Estimates for ideal, clean interfaces

estimated r2SCAN+rVV10 run on Fddd TiGe2(111) on P-3m1 MgI2(01-11) (remark: this method failed a lab check: work of separation) finished: interface separation energy = 0.3 J/m^2
estimated r2SCAN+rVV10 run on cadmium (0001) on C40-type tantalum disilicide (0001) (remark: this method has passed no lab check, and failed one on pairs that react) finished: work of interfacial separation per unit area = 1.88 J/m^2
estimated r2SCAN+rVV10 run on samarium oxysulfide (01-11)/CsAgO (110) stack finished: interface separation energy = 0.61 J/m^2
estimated r2SCAN+rVV10 run on SmRh (111)/thorium tetrachloride (101) stack (remark: this method failed a lab check: work of separation) finished: interface separation energy = 1.16 J/m^2
estimated r2SCAN+rVV10 run on titanium dioxide (100) (P4_2/mnm)/lithium hexafluorozirconate (10-10) stack finished: interface separation energy = 0.35 J/m^2
estimated r2SCAN+rVV10 run on pentatitanium trisilicide (10-11)/tin monosulfide (100) stack (remark: this method failed a lab check: work of separation) finished: interface separation energy = 2.17 J/m^2
estimated r2SCAN+rVV10 run on Pd3Sn (111)/nickel subsulfide (10-11) stack finished: interface separation energy = 1.68 J/m^2
estimated r2SCAN+rVV10 run on Ir2Si (100)/TiIr3 (100) stack finished: interface separation energy = 5.99 J/m^2
estimated r2SCAN+rVV10 run on copper (110)/AlInP2 (112) [zincblende (110)] stack (remark: this method failed a lab check: work of separation) finished: interface separation energy = 1.87 J/m^2
estimated r2SCAN+rVV10 run on rhodium monotelluride (10-10)/RuIn3 (101) stack (remark: this method failed a lab check: work of separation) finished: interface separation energy = 1.92 J/m^2
estimated r2SCAN+rVV10 run on HoTl (110)/Cu6Sn5 (001) stack finished: interface separation energy = 2.27 J/m^2
estimated r2SCAN+rVV10 run on zirconium monosulfide (001)/sodium telluride (111) stack (remark: this method failed a lab check: work of separation) finished: interface separation energy = 0.26 J/m^2